Estimates from a network trained on simulations for known or invented materials (not first-principles results)

With ML-r2SCAN with HSE06 band edges, we obtain for the AuGa₂–GaN(0001̄) interface (remark: this method failed a lab check) a Φ_Bn of 1.18 eV. Calculations on the YAu–InAlP₂(001) interface with ML-r2SCAN with HSE06 band edges (remark: this method failed a lab check) yield a Φ_Bn of 0.77 eV. Calculations on the TaSi₂–O-terminated diamond(111) interface with ML-r2SCAN with HSE06 band edges (remark: this method failed a lab check) yield a Φ_Bn of 2.69 eV. With ML-r2SCAN with HSE06 band edges, we obtain for the Nb₃Pb–H-terminated diamond(110) interface (remark: this method failed a lab check) a Φ_Bn of 4.91 eV. Calculations on Pt3Ga on AlP(110) with ML-r2SCAN with HSE06 band edges (remark: this method failed a lab check) yield a Φ_Bn of 0.87 eV. Calculations on the Hf₄CuSi₄–H-terminated diamond(100) interface with ML-r2SCAN with HSE06 band edges (remark: this method failed a lab check) yield a Φ_Bn of 4.86 eV. Calculations on RhTe on GaP(001) with ML-r2SCAN with HSE06 band edges (remark: this method failed a lab check) yield a Φ_Bn of 1.33 eV. Calculations on HfGe on BeTe(001) with ML-r2SCAN with HSE06 band edges (remark: this method failed a lab check) yield a Φ_Bn of 1.60 eV. Calculations on the FeB₄–c-BN(001) interface with ML-r2SCAN with HSE06 band edges (remark: this method failed a lab check) yield a Φ_Bn of 2.92 eV. Calculations on the Ir–F-terminated diamond(111) interface with ML-r2SCAN with HSE06 band edges (remark: this method failed a lab check) yield a Φ_Bn of 1.61 eV. With ML-r2SCAN with HSE06 band edges, we obtain for the Pd₅In₃–GaSb(110) interface (remark: this method failed a lab check) a Φ_Bn of 0.35 eV. Calculations on the TiH₂–SiGe(110) interface with ML-r2SCAN with HSE06 band edges (remark: this method failed a lab check) yield a Φ_Bn of 0.54 eV. With ML-r2SCAN with HSE06 band edges, we obtain for the Ti₃SiC₂–α-Ga₂O₃(0001) interface (remark: this method failed a lab check) a Φ_Bn of -0.19 eV. With ML-r2SCAN with HSE06 band edges, we obtain for the PtSn₄–GaN(0001) interface (remark: this method failed a lab check) a Φ_Bn of 1.03 eV. Calculations on the Ta₂Ni–BP(110) interface with ML-r2SCAN with HSE06 band edges (remark: this method failed a lab check) yield a Φ_Bn of 1.24 eV. With ML-r2SCAN with HSE06 band edges, we obtain for the Hf₅Ga₃–Si(110) interface (remark: this method failed a lab check) a Φ_Bn of 0.36 eV. Calculations on VPt2 on ZnO(000-1) with ML-r2SCAN with HSE06 band edges (remark: this method failed a lab check) yield a Φ_Bn of 0.25 eV. Calculations on MgGa2 on GaP(001) with ML-r2SCAN with HSE06 band edges (remark: this method failed a lab check) yield a Φ_Bn of 1.09 eV. With ML-r2SCAN with HSE06 band edges, we obtain for LaNi3 on c-BN(001) (remark: this method failed a lab check) a Φ_Bn of 3.68 eV. Calculations on the OsB₂–H-terminated diamond(111) interface with ML-r2SCAN with HSE06 band edges (remark: this method failed a lab check) yield a Φ_Bn of 4.72 eV. With ML-r2SCAN with HSE06 band edges, we obtain for the VNi₂–α-Ga₂O₃(0001) interface (remark: this method failed a lab check) a Φ_Bn of 0.44 eV. With ML-r2SCAN with HSE06 band edges, we obtain for the Pt–c-BN(110) interface (remark: this method failed a lab check) a Φ_Bn of 3.20 eV. Calculations on the Nb₃Au₂–GaN(0001) interface with ML-r2SCAN with HSE06 band edges (remark: this method failed a lab check) yield a Φ_Bn of 0.62 eV. Calculations on LaRh2 on GaSb(110) with ML-r2SCAN with HSE06 band edges (remark: this method failed a lab check) yield a Φ_Bn of 0.31 eV. With ML-r2SCAN with HSE06 band edges, we obtain for the NiAs₂–3C-SiC(100) interface (remark: this method failed a lab check) a Φ_Bn of 0.58 eV. Calculations on NbCrN on H-terminated diamond(110) with ML-r2SCAN with HSE06 band edges (remark: this method failed a lab check) yield a Φ_Bn of 4.72 eV. With ML-r2SCAN with HSE06 band edges, we obtain for the HfPt₃–H-terminated diamond(110) interface (remark: this method failed a lab check) a Φ_Bn of 4.91 eV. With ML-r2SCAN with HSE06 band edges, we obtain for TaIr on InGaP2(110) (remark: this method failed a lab check) a Φ_Bn of 0.72 eV. Calculations on ScRu on β-Ga2O3(-201) with ML-r2SCAN with HSE06 band edges (remark: this method failed a lab check) yield a Φ_Bn of -0.32 eV. With ML-r2SCAN with HSE06 band edges, we obtain for the LaPd₃–Ga₂AsSb(110) interface (remark: this method failed a lab check) a Φ_Bn of 0.16 eV. With ML-r2SCAN with HSE06 band edges, we obtain for CuAl2 on O-terminated diamond(001) (remark: this method failed a lab check) a Φ_Bn of 3.11 eV. Calculations on the TiNi₂Ga–SiGe(100) interface with ML-r2SCAN with HSE06 band edges (remark: this method failed a lab check) yield a Φ_Bn of 0.53 eV.